Approximate values from a learned model for materials that may not exist (not calculations):

When LiGeAsO [P2_1/m] is calculated with ML-DFT (r2SCAN), the r2SCAN electronic dielectric constant is 6.93.
When Rb4CoO4 [P-1] is calculated with ML-hybrid DFT (HSE06), the ε_∞ is 3.01.